# Values estimated by a neural network for possibly hypothetical materials

Task: estimate the ML-DFT (r2SCAN) result for an Al/InGaAs₂(110) Schottky junction.
Answer: interfacial energy 0.59 J m-2